Estimated by a model fitted to DFT

* rock-salt MgO, Ge on Mg's site next to Ti on Mg's site: estimated HSE06 (remark: shallow levels aren't counted) +3/+1 level relative to the VBM 3.77 eV